Surrogate-model predictions

ML-estimated r²SCAN+rVV10 run on bcc Mo (110) on a hexagonal Na3P (10-10) substrate (remark: this method failed a lab check: work of separation) finished: W_sep = 1.63 J m⁻²
ML-estimated r²SCAN+rVV10 run on Fd-3m Pd13Te3(111) on P4/mmm PdHg(110) finished: W_sep = 2.5 J m⁻²
ML-estimated r²SCAN+rVV10 run on cubic BaNbO3 (111) on an orthorhombic V3B4 (001) substrate finished: W_sep = 2.52 J m⁻²
ML-estimated r²SCAN+rVV10 run on cubic V3Sn (110) on a L21 Co2FeAl (110) substrate finished: W_sep = 5.02 J m⁻²
ML-estimated r²SCAN+rVV10 run on Fm-3m SnTe(110) on F-43m DyNiSb(110) finished: W_sep = 1.55 J m⁻²
ML-estimated r²SCAN+rVV10 run on cubic SrMnO3 (110) on an orthorhombic CaTiO3 (001) substrate finished: W_sep = 2.66 J m⁻²
ML-estimated r²SCAN+rVV10 run on cubic YP (100) on a tetragonal ThOS (001) substrate (remark: this method failed a lab check: work of separation) finished: W_sep = 1.27 J m⁻²
ML-estimated r²SCAN+rVV10 run on hexagonal NiSb (0001) on a tetragonal NbAs (101) substrate finished: W_sep = 2.75 J m⁻²
ML-estimated r²SCAN+rVV10 run on I41/amd Mo2N(001) on R-3m NaRhO2(10-14) (remark: this method failed a lab check: work of separation) finished: W_sep = 3.46 J m⁻²
ML-estimated r²SCAN+rVV10 run on orthorhombic CoB (210) on a tetragonal BiOBr (001) substrate (remark: this method failed a lab check: work of separation) finished: W_sep = 0.46 J m⁻²
ML-estimated r²SCAN+rVV10 run on WC-type MoP (10-10) on a cubic Pd3Sn (110) substrate finished: W_sep = 3.03 J m⁻²
ML-estimated r²SCAN+rVV10 run on hexagonal Hf2S (0001) on an orthorhombic GeSe (100) substrate (remark: this method failed a lab check: work of separation) finished: W_sep = 2.74 J m⁻²
ML-estimated r²SCAN+rVV10 run on monoclinic Ni3Sn4 (20-1) on an AlB2-type YSi2 (11-20) substrate finished: W_sep = 2 J m⁻²
ML-estimated r²SCAN+rVV10 run on cubic Ir (111) on a SiO2 (101) [P41212] substrate (remark: this method failed a lab check: work of separation) finished: W_sep = 2.22 J m⁻²
ML-estimated r²SCAN+rVV10 run on P63/mmc CuScO2(11-22) on Fm-3m Li2S(110) finished: W_sep = 1.15 J m⁻²
ML-estimated r²SCAN+rVV10 run on orthorhombic Zr2Se (110) on an orthorhombic TiSi (001) substrate finished: W_sep = 3.25 J m⁻²
ML-estimated r²SCAN+rVV10 run on MAX-phase Ti2AlN (0001) on an orthorhombic Ir3Si4 (100) substrate finished: W_sep = 4.62 J m⁻²
ML-estimated r²SCAN+rVV10 run on α-Al (111) on a rhombohedral KLaO2 (0001) substrate (remark: this method failed a lab check: work of separation) finished: W_sep = 0.33 J m⁻²
ML-estimated r²SCAN+rVV10 run on orthorhombic Ti6Ge5 (010) on a cementite-type Cr3C (011) substrate finished: W_sep = 4.92 J m⁻²
ML-estimated r²SCAN+rVV10 run on β-BaCu4S3 (010) on an orthorhombic Ca2Ge (001) substrate finished: W_sep = 1.01 J m⁻²
ML-estimated r²SCAN+rVV10 run on Pm-3n V3Sb(110) on P4/mbm RbAlF4(001) (remark: this method failed a lab check: work of separation) finished: W_sep = 0.13 J m⁻²
ML-estimated r²SCAN+rVV10 run on I-42d SiO2(001) on Fm-3m Tl2PtCl6(100) finished: W_sep = 1.12 J m⁻²
ML-estimated r²SCAN+rVV10 run on tetragonal Y2BiO2 (101) on a tetragonal TiAl (001) substrate finished: W_sep = 2.54 J m⁻²
ML-estimated r²SCAN+rVV10 run on cubic Ge (100) on a half-Heusler ZrCoBi (100) substrate finished: W_sep = 2.08 J m⁻²
ML-estimated r²SCAN+rVV10 run on P-31c Ti6O(0001) on Fm-3m ThN(100) finished: W_sep = 2.73 J m⁻²
ML-estimated r²SCAN+rVV10 run on cubic Ti2C (110) on an orthorhombic InOF (101) substrate (remark: this method failed a lab check: work of separation) finished: W_sep = 4.13 J m⁻²
ML-estimated r²SCAN+rVV10 run on rutile-structured SiO2 (110)–Pt (111) interface (remark: this method failed a lab check: a work of adhesion's change between two substrates) finished: W_sep = 0.73 J m⁻²
ML-estimated r²SCAN+rVV10 run on fcc Co (111) on a cubic RuAl (100) substrate finished: W_sep = 4.58 J m⁻²
ML-estimated r²SCAN+rVV10 run on tetragonal CuAu (001) on a pyrite-type PtAs2 (110) substrate (remark: this method failed a lab check: work of separation) finished: W_sep = 2.67 J m⁻²
ML-estimated r²SCAN+rVV10 run on cubic ZrRh3 (111) on a fcc Pt (110) substrate finished: W_sep = 4.42 J m⁻²
ML-estimated r²SCAN+rVV10 run on CsCl-type PrCd (110) on a cubic HfPdSn (110) substrate (remark: this method failed a lab check: work of separation) finished: W_sep = 2.39 J m⁻²
ML-estimated r²SCAN+rVV10 run on I41md NbAs(001) on Fd-3m PrPt2(100) finished: W_sep = 3.56 J m⁻²